Estimates, from a fitted model

Columns: ML-estimated energy gap [electron volts]; ML-estimated incompressibility [GPa]; ML-estimated thermal conductivity k [W/(m K)]
Hg0.1Bi2Pb0.9S4 is 1.07, 40.3, 0.67
LiMgAlF6 (P-31c) is 12.54, 82, 6.6
Ca2Fe0.95F0.05ClO3 (#129) is 2.19, 89, 4.63
Sr2ZnSeO6 (#12) is 3.91, 135, 2.27
Bi2Se0.5Te1.5O is 0.31, 48.5, 0.65
In0.89Ga0.11As (#216) is 0.49, 60, 8.4
TlNaTe2 is 0.71, 20.3, 0.70
SiAg2S3 is 2.77, 54, 0.274
BaSiV2O8 is 2.82, 62, 2.74
Ba3Ho2(PSe4)4 is 2.17, 29.4, 0.73
SrGaGeH is 0.76, 50.0, 4.12
KCl0.24Br0.76 is 7.26, 16.1, 2.89
K1.88Ag0.12La2Sb2S9 is 2.12, 28.8, 0.86
SrP2Mg2 is 2.09, 55, 6.9
Sb0.58Bi0.42SeI is 1.45, 22.6, 0.62
Sr3.58Nd0.42Bi3 is 0.38, 35.5, 0.69
Ba2SiTe4 (#11) is 1.78, 23.9, 0.73
GeBi2Se4 is 0.43, 44.0, 0.76
Sn2SbS1.89Se0.11I3 is 1.60, 19.9, 0.53
Cs1.99Rb0.01TeBr6 is 2.21, 13.7, 0.430
SnCu8S6 is 1.24, 72, 0.96
CdCu2Se2 is 1.22, 64, 0.96
Na0.05Ag0.95AlS2 is 3.22, 69, 0.81
EuCr2Te4 (Imma) is 0.44, 45.3, 1.19